Calculated results with some random noise added

Within approximate HSE06, Al on Si's site next to Y on Zr's site in zircon (ZrSiO4) is found to have a charge-conserving binding energy for Al_Si(0) + Y_Zr(-1) → Al_Si–Y_Zr(-1) of -0.39 eV.

Within approximate HSE06, the H_i defect adjacent to Al occupying one Zr site in Hf0.5Zr0.5O2 in hafnia's polar orthorhombic form, with Hf and Zr in alternate (001) planes is found to have a complex binding energy for total charge +1 of 0.65 eV.

Within approximate HSE06, an empty O lattice site paired with a single O vacancy at nearest-neighbour distance in polar orthorhombic HfO2 is found to have a binding energy (positive if they attract) (v_O(+2) + v_O(+2) → v_O–v_O(+4)) of 0.15 eV.

A complex of a vacancy on the C sublattice and substitutional Si on the C site at nearest-neighbour separation in 4H-SiC (space group P63mc) was studied in approximate HSE06 (remark: Si_C–v_C can rearrange into a lower defect), where its reaction energy gain for Si_C(0) + v_C(+1) → Si_C–v_C(+1) equals 0.96 eV.

A complex of S substituting for P and a vacancy on the P site in zinc-blende InP was studied in approximate HSE06, where its binding energy (positive if they attract) (S_P(+1) + v_P(+1) → S_P–v_P(+2)) equals 0.7 eV.

The nearest-neighbour configuration of Al at a site normally held by Si and Ga occupying one Si site in Si-I was studied in approximate HSE06, where its reaction energy gain for Al_Si(-1) + Ga_Si(-1) + h⁺ → Al_Si–Ga_Si(-1) equals 0.55 eV.

A magnesium atom occupying a zinc site beside an aluminum atom occupying a zinc site in crystalline InGaZnO4, with Ga and Zn ordered in rows was studied in approximate HSE06, where its pair binding energy at total charge +1 equals -0.38 eV.

Ge in place of one Ga atom next to a vacant O site in β-Ga2O3 was studied in approximate HSE06, where its binding energy, neutral complex from neutral partners equals 0.02 eV.

Si on B's site next to a vacancy of N in h-BN was studied in approximate HSE06, where its energy gain upon Si_B(+1) + v_N(+1) → Si_B–v_N(+2) equals 0.52 eV.

Within approximate HSE06, a complex of a Li_Ga substitution and an extra, interstitial fluorine atom in wurtzite GaN (space group P63mc) (remark: Li_Ga–F_i can rearrange into a lower defect; F_i can rearrange into a lower defect) is found to have an equilibrium binding energy at the conduction band's bottom of -0.65 eV.

C substituting for N paired with substitutional Hf on the Si sublattice in β-Si3N4 (space group P63/m) was studied in approximate HSE06, where its fixed-charge binding energy (q = -1) equals -0.47 eV.

A phosphorus atom occupying a sulfur site next to phosphorus replacing a sulfur atom in bulk 2H-MoS2 was studied in approximate HSE06 (remark: P_S–P_S(-2) has its parts in two layers), where its energy released by the reaction P_S(-1) + P_S(-1) → P_S–P_S(-2) equals -0.13 eV.

Within approximate HSE06, Cd at a Ga site paired with Cd at a Ga site in zinc-blende GaP (space group F-43m) is found to have a binding energy, neutral complex from neutral partners of 0.09 eV.

Interstitial H as a nearest neighbour of the H_i defect in cubic BAs was studied in approximate HSE06, where its binding energy (positive if they attract) (H_i(0) + H_i(0) → H_i–H_i(0)) equals 2.05 eV.

Within approximate HSE06, the nearest-neighbour configuration of Al occupying one Si site and a single O vacancy in α-quartz SiO2 is found to have a binding energy (positive if they attract) (Al_Si(-1) + v_O(0) → Al_Si–v_O(-1)) of 0.16 eV.

Germanium at a lanthanum site paired with interstitial oxygen in hexagonal La2O3 (space group P-3m1) was studied in approximate HSE06, where its binding energy of the -1 complex equals 1.33 eV.